# ML estimates for known or invented materials

At the ML-r2SCAN+rVV10 level, amorphous Sc62B21H17 oxide (remark: a learned potential made the glass) shows a modulus of elasticity of 110 GPa. According to ML-r2SCAN+rVV10, I4/m Ga2Te5(100) on Fd-3m Ge(110) (remark: this method failed a lab check) has an interfacial work of separation of 0.91 J/m2. At the ML-r2SCAN+rVV10 level, Co₂PtS₄ in Imma shows a modulus of rigidity of 49 GPa. At the ML-DFT-r2SCAN level, Si₀.₇₃Sr₀.₂₇Ox glass (remark: a learned potential made the glass) shows an estimated bandgap with tail states of 4.31 eV. According to ML-r2SCAN+rVV10 with HSE06 band edges, the AuAl₂(111)/ML antimonene junction (remark: this method failed a lab check) has a Schottky barrier Φ_n of 0.73 eV. According to ML-DFT-r2SCAN, the (112) facet of CuGa₂Al₆ in Immm has an E_ads of H₂O (r2SCAN) of -0.66 eV. According to ML-DFT-r2SCAN, Sr in dilute solid solution in Nb has an E_sol relative to the pure solute element of 3.37 eV. According to ML-r2SCAN with HSE06 band edges, Ru₂Si on Ge(110) (remark: this method failed a lab check) has a Schottky barrier Φ_n of 0.54 eV. According to ML-r2SCAN+rVV10 with HSE06 band edges, Ru(0001)/rutile-type MgF₂(101) has a Schottky barrier Φ_n of 3.40 eV. At the ML-r2SCAN+rVV10 level, the Gd₂Sn₂O₇(110)/PbClF(001) interface (remark: this method failed a lab check) shows an interfacial work of separation of 0.47 J/m2. At the ML model of a dielectric-dependent hybrid + SOC level, the β-In₀.₂₅Al₀.₇₅GaO₃–β-Ga₁.₂₅Al₀.₇₅O₃ heterointerface grown on β-AlIn₀.₅Ga₀.₅O₃(010) (remark: this method failed a lab check) shows a conduction band lineup (β-Al₀.₇₅Ga₁.₂₅O₃ measured from β-Al₀.₇₅In₀.₂₅GaO₃) of 0.22 eV. According to ML-r2SCAN+rVV10, Bi2S6O21 in P-1 has a bulk modulus B of 33.6 GPa.